Approximate values: calculated results with some random noise added.

For a system consisting of the 1L-GaS/Ga(010) interface, the approximate r2SCAN+rVV10 unrelaxed work of separation is about 0.73 J/m².
With approximate r2SCAN, the transition level above valence band (0/-1) for the Al_La–V_O complex in hexagonal lanthanum oxide is about 3.75 eV.
When interstitial Ga (Ga_i) diffusion in molybdenum disulfide (P63/mmc, no. 194, bulk 2H, q = +1) (remark: r2SCAN's barrier changed by -0.12 eV from the smaller supercell to the larger, so it may not be converged in the cell's size) is treated with approximate r2SCAN, the migration barrier (within the (0 0 1) plane) is about 1.66 eV.
Evaluating the segregation energy (from the interior of In0.5Ga0.5P) for Te_P at the In0.5Al0.5P/In0.5Ga0.5P(001) interface (1.55×10¹⁴ cm⁻²) with approximate HSE06 gives about -0.02 eV.
When interstitial Cr (Cr_i) diffusion in boron arsenide (F-43m, no. 216, zinc-blende, q = +1, unpaired electrons: 5) is treated with approximate r2SCAN, the migration barrier (in all three dimensions) is 1.37 eV.
If approximate r2SCAN+rVV10 with HSE06 band edges is used for P42/mnm MgH2(110) on C2/c Ba2ZnO3(010), the resulting conduction offset (film less substrate) is about -3.3 eV.
Approximate r2SCAN+rVV10 | trigonal Te(10-10) on tetragonal FeGa3(101) | work of separation | about 2.08 J/m²
We report the approximate HSE06 binding energy (positive if they attract) (between neutral defects) for the C_B–Si_B complex in h-boron nitride (P63/mmc, no. 194) as about 1.02 eV.
Estimated segregation energy per defect for a Σ3(112) GB in Cu with S segregated to the large-volume substitutional site in a 2-fold supercell (approximate r2SCAN (Ansatz, on a learned potential's structure, mesh ang: 24)): -0.99 eV.
Method: approximate HSE06; property: metastable transition level above valence band (+1/0); structure: the As_Ge–H_i complex in rutile germanium dioxide (P42/mnm, no. 136); value: 2.6 eV.
Within the approximate r2SCAN approximation, the segregation energy (from the interior of Si) for Ge on (001) Si with In substitution for either Ge or Si at the interface (0.84×10¹⁴ cm⁻²) takes the value about -0.4 eV.
Here the binding energy (positive if they attract) (between neutral defects) for C on Si's site next to S on C's site in 4H-SiC (P63mc) (remark: C_Si–S_C can rearrange into a lower defect) is given by approximate HSE06 as about 2.3 eV.
Approximate HSE06 puts the transition level above valence band (+2/-1) for the Al_Si–N_O complex in zircon (ZrSiO4) (remark: the host may rearrange around Al_Si–N_O(+2)) at about 2.06 eV.
